Compound, Space group, Theory, Bulk modulus [GPa]
monoclinic Ba₂TaN₃, "C2/c, #15", ML-r²SCAN, 69
orthorhombic GaSiTe, "Pmn2₁, #31", ML-r²SCAN+rVV10, 34.1
Hf4Mn9Ni9Ge2, P4/mmm, ML-r²SCAN, 136
trigonal YIn₃O₆, "P31m, #157", ML-r²SCAN, 158
triclinic RbNaSiS₃, "P-1, #2", ML-r²SCAN+rVV10, 21.8
trigonal AgVTeO₆, "P-31c, #163", ML-r²SCAN, 85
orthorhombic CaAu₂Al₄, "Pnma, #62", ML-r²SCAN, 93
orthorhombic Mg₂Au₈Zn, "Immm, #71", ML-GGA-PBEsol, 126